crystal; space group; functional; IP [eV]
Li4As2O7(101) surface; P-1, No. 2; ML-r²SCAN+U; 7.16
WSnMnO6(0001) surface; P-31c, No. 163; ML-r²SCAN+U; 5.79
Ge4H6O(10-10) surface; P63mc, No. 186; ML-DFT (r2SCAN); 5.46
BaBiO4Sc(121) surface; Pnma, No. 62; ML-r²SCAN+rVV10; 5.32